Rough figures, taken from calculations and perturbed at random

crystal  system  functional  remark  ε(-2/-4) above the valence band maximum [eV]
ferroelectric orthorhombic HfO2  Sr on Hf's site next to Ta on Hf's site  approximate HSE06  some electrons of Sr_Hf–Ta_Hf(-4) may be the host's own  5.56